ML estimates (not first-principles results)

amorphous Ca0.5Lu0.5O1.71N0.19 on Si by ML-r2SCAN with hybrid band edges (remark: a learned potential made the glass; this method failed a lab check) → conduction band offset (CBO, Ca₀.₅Lu₀.₅O₁.₇₁N₀.₁₉ relative to Si) 1.4 eV
interface between amorphous LaO₀.₉₁N₀.₃₉ and Ge by ML-r2SCAN with hybrid band edges (remark: a learned potential made the glass; this method failed a lab check) → conduction band offset (CBO, La₁O₀.₉₁N₀.₃₉ relative to Ge) 1.4 eV